Formula  Symmetry  Functional  Result
Mn<sub>2</sub>Fe<sub>2</sub>GaF<sub>11</sub>  P3<sub>2</sub>, no. 145  ML-r2SCAN+U shifted to the HSE06 gap  photovoltaic efficiency limit of a 0.5 μm film from direct optical transitions 0.1 %
PdCu<sub>4</sub>Pt<sub>2</sub>  I4/mmm, no. 139  ML-r²SCAN  ε<sub>2</sub>^inter(0.75 eV) 46.6
LaPdHfAg  P4mm, no. 99  ML-r²SCAN  12 component of the elastic stiffness tensor in Voigt notation 77 GPa
Ni<sub>2</sub>IrCu<sub>3</sub>  Cmmm, no. 65  ML-r²SCAN  density of states at the Fermi level 0.88 per eV per atom